1. FeNiIrAu in P42/mmc: ML-DFT-r2SCAN ωp 4.83 eV
2. Sr2NiGa in R3m: ML-DFT-r2SCAN K0 23.3 GPa
3. a-Ge0.9Y0.1O1.95/4H-SiC stack: ML-r2SCAN with hybrid band edges (remark: a learned potential made the glass; this method failed a lab check) CBO (Ge0.9Y0.1O1.95 minus 4H-SiC) 0.02 eV
4. a-Ca0.6Al0.4O1.2/GaN stack: ML-r2SCAN with hybrid band edges (remark: a learned potential made the glass; this method failed a lab check) CBO (Ca0.6Al0.4O1.2 minus GaN) 1.71 eV